Estimates from a network trained on simulations for real and hypothetical materials (not simulated directly)

formula & symmetry & case & functional & remark & result \\
\hline
Hg$_3$Ca$_4$Te$_6$I$_2$ & P3m1, trigonal & (11$\bar{2}$0) surface plane & ML-r²SCAN & - & valence band maximum below the vacuum level 5.25 eV \\
Gd$_3$In$_5$O$_{12}$ & P6mm, hexagonal & - & ML-r²SCAN & without LO-TO splitting & highest phonon wavenumber at q = 0 (without LO–TO splitting) 654 cm⁻¹ \\
ZnPt$_3$O$_7$ & Pnma, orthorhombic & temperature: 300 & ML-r²SCAN & - & average LTC at 300 K excluding isotope scattering, from r2SCAN Boltzmann transport calculations 33 W/(m K) \\
Y$_5$Sn$_3$/c-BN(001) interface & - & - & ML-r²SCAN & - & interface energy per unit area 2.80 J/m^2 \\
AgCd2GaS4 & I-42m & - & ML-r²SCAN and r²SCAN+rVV10 & - & electronic part of the relative permittivity (ε$_{el}$) 5.82 \\
magnesium titanium trioxide & R$\bar{3}$, rhombohedral & Al substituting for Mg ($\mathrm{Al_{Mg}}$), in the growth limit that most favours this defect & ML-r²SCAN with HSE06 band edges & further charges may be stable & defect formation energy E^f for a mid-gap Fermi level -1.13 eV \\
Cs8TeSe3Cl24 & P6/mmm & - & ML-r²SCAN & - & predicted energy gap 2.09 eV \\
Sr6TeO2S3 & Pnma & - & ML-r²SCAN+rVV10 & - & effective hole mass 0.98 m0 \\
antimony(0001) on an Al-terminated 211 MAX-structured Ti$_2$AlC(0001) substrate & - & - & ML-r²SCAN+rVV10 & this method failed a lab check & work of interfacial separation per unit area 0.81 J/m^2 \\
Li$_2$BiAsS$_4$ & P2$_1$, monoclinic & - & ML-r²SCAN & - & optical dielectric constant calculated with r2SCAN 7.32 \\
Ga$_3$N$_2$O$_2$F$_{11}$ & P2/c, monoclinic & - & ML-r²SCAN+rVV10 & - & electron effective mass m* 23.3 m0 \\
Ba$_2$NiNb$_2$O$_8$ & C2/c, monoclinic & - & ML-r²SCAN+U and HSE06 & - & ε(0) 16.9 \\
In$_3$GaAs$_4$ & P$\bar{4}$3m, cubic & Ga vacancy defect ($\mathrm{Vac_{Ga}}$), in the growth limit that most favours this defect & ML-r²SCAN+rVV10 with HSE06 band edges & further charges may be stable & defect formation energy E^f for a mid-gap Fermi level 2.32 eV \\
Tm$_6$In$_2$GaN$_3$ & Fmm2, orthorhombic & - & ML-r²SCAN, quasi-harmonic to first order & - & mean linear thermal expansion coefficient at 300 K from r2SCAN 9.5 10⁻⁶/K \\
monolayer ZrS3 on AuIn2(111) & - & - & ML-r²SCAN+rVV10 with HSE06 band edges & this method failed a lab check & Φ$_{Bn}$ 0.10 eV \\
non-crystalline Se-Ge-As (20 at.% Ge and 15 at.% As, balance Se) & - & - & ML-r²SCAN+D3 & a learned potential made the glass & formation energy -0.12 eV/atom \\